Estimated by a model fitted to DFT

formula, functional, remark, work of separation [J/m2]
Ir2Si(001) (Pnma)/YB2(10-11) (P6/mmm) stack, ML-estimated r2SCAN+rVV10, -, 3.94
Zr2InN(0001) (P63/mmc)/Hf3AlN(001) (Cmcm) stack, ML-estimated r2SCAN+rVV10, -, 3.6
Ta(100) (Im-3m)/TlF(100) (Pbcm) stack, ML-estimated r2SCAN+rVV10, this method failed a lab check: work of separation, 1.04
P63/mmc Tm(10-10) on Pnma Ni2Ge(100), ML-estimated r2SCAN+rVV10, -, 3.58
Fm-3m TiN(100) on C2/m CuAl(001), ML-estimated r2SCAN+rVV10, -, 1.62
P-6m2 WC(10-11) on P63/m PrBr3(10-10), ML-estimated r2SCAN+rVV10, this method failed a lab check: work of separation, 0.86
Fm-3m LaTe(100) on Fm-3m KCl(100), ML-estimated r2SCAN+rVV10, this method failed a lab check: work of separation, 0.49
ScTaO4(010) (P2/c)/Ba2ZnSb2(010) (Ibam) stack, ML-estimated r2SCAN+rVV10, -, 1.03
Pm-3m NdHg(110) on P-3m1 CaCd2P2(0001), ML-estimated r2SCAN+rVV10, this method failed a lab check: work of separation, 1.34
FePt(001) (P4/mmm)/Ag(100) (Fm-3m) stack, ML-estimated r2SCAN+rVV10, -, 2.73
Nb3Te(111) (Pm-3n)/W(111) (Pm-3n) stack, ML-estimated r2SCAN+rVV10, -, 5.83
MoSe2(0001) (P63/mmc)/CuAlO2(11-20) (R-3m) stack, ML-estimated r2SCAN+rVV10, -, 0.5